Estimates for ideal, clean interfaces

{"formula": "Sr(001)/Mo-ended MoB2(0001)", "xc": "surrogate r2SCAN+rVV10", "remark": "this method has passed no lab check, and failed one on pairs that react", "work of separation [J/m²]": 1.81}
{"formula": "orthorhombic SrSn(010)/hexagonal InGaO3(11-20)", "xc": "surrogate r2SCAN+rVV10", "remark": "this method failed a lab check: work of separation", "work of separation [J/m²]": 1.57}
{"formula": "Pbcn W2C(101) on P-421m BaSe3(100)", "xc": "surrogate r2SCAN+rVV10", "remark": "this method failed a lab check: work of separation", "work of separation [J/m²]": 2.91}
{"formula": "trigonal ZrTe2(0001)/cubic Y2C3(110)", "xc": "surrogate r2SCAN+rVV10", "work of separation [J/m²]": 1.52}
{"formula": "tetragonal CrO2(100)/tetragonal NiF2(101)", "xc": "surrogate r2SCAN+rVV10", "remark": "this method failed a lab check: work of separation", "work of separation [J/m²]": 1.5}
{"formula": "tetragonal ZnGeAs2(100)/orthorhombic AlInN2(100) [wurtzite (11-20)]", "xc": "surrogate r2SCAN+rVV10", "work of separation [J/m²]": 1.54}
{"formula": "Fe(110)/MoSi-ended Mo3Si(001)", "xc": "surrogate r2SCAN+rVV10", "remark": "this method has passed no lab check, and failed one on pairs that react", "work of separation [J/m²]": 4.52}
{"formula": "tetragonal Nb5Se4(100)/cubic RuGe(100)", "xc": "surrogate r2SCAN+rVV10", "remark": "this method failed a lab check: work of separation", "work of separation [J/m²]": 1.21}
{"formula": "monoclinic ZrSe3(001)/cubic BeSe(100)", "xc": "surrogate r2SCAN+rVV10", "work of separation [J/m²]": 0.29}
{"formula": "trigonal HfTe2(0001)/cubic Rh(110)", "xc": "surrogate r2SCAN+rVV10", "work of separation [J/m²]": 1.6}
{"formula": "rhombohedral Ni3C(11-23)/cubic Co2MnSi(211)", "xc": "surrogate r2SCAN+rVV10", "work of separation [J/m²]": 4.09}
{"formula": "monoclinic Pd5B2(100)/trigonal SiO2(10-10)", "xc": "surrogate r2SCAN+rVV10", "remark": "this method failed a lab check: work of separation", "work of separation [J/m²]": 2.75}
{"formula": "cubic ScRh3(100)/orthorhombic KCuO2(010)", "xc": "surrogate r2SCAN+rVV10", "remark": "this method failed a lab check: work of separation", "work of separation [J/m²]": 0.42}
{"formula": "orthorhombic CaZrO3(100)/orthorhombic YScO3(001)", "xc": "surrogate r2SCAN+rVV10", "work of separation [J/m²]": 3.16}
{"formula": "cubic YMg(100)/cubic HfIr3(100)", "xc": "surrogate r2SCAN+rVV10", "work of separation [J/m²]": 4.88}
{"formula": "cubic Ir(110)/tetragonal YSi2(001)", "xc": "surrogate r2SCAN+rVV10", "work of separation [J/m²]": 5.23}
{"formula": "cubic TiRu(100)/tetragonal AgAlSe2(101)", "xc": "surrogate r2SCAN+rVV10", "remark": "this method failed a lab check: work of separation", "work of separation [J/m²]": 2.47}
{"formula": "cubic Fe3Si(111)/rhombohedral Bi(0001)", "xc": "surrogate r2SCAN+rVV10", "work of separation [J/m²]": 1.52}
{"formula": "tetragonal CuAu(110)/TaN(10-10) [P-6m2]", "xc": "surrogate r2SCAN+rVV10", "work of separation [J/m²]": 1.48}
{"formula": "Im-3m Ta(100) on P42/nmc ZrO2(100)", "xc": "surrogate r2SCAN+rVV10", "remark": "this method failed a lab check: work of separation", "work of separation [J/m²]": 2.38}
{"formula": "hexagonal Mg(10-10)/orthorhombic AlGaN2(100) [wurtzite (11-20)]", "xc": "surrogate r2SCAN+rVV10", "remark": "this method failed a lab check: work of separation", "work of separation [J/m²]": 1.77}
{"formula": "CoAl(110)/ZnF2(110)", "xc": "surrogate r2SCAN+rVV10", "remark": "this method failed a lab check: a work of adhesion's change between two substrates", "work of separation [J/m²]": 0.73}
{"formula": "W(110) [Im-3m]/hexagonal Li3N(10-10)", "xc": "surrogate r2SCAN+rVV10", "remark": "this method failed a lab check: work of separation", "work of separation [J/m²]": 1.95}
{"formula": "orthorhombic FeSe2(101)/cubic Rb2Te(110)", "xc": "surrogate r2SCAN+rVV10", "work of separation [J/m²]": 0.42}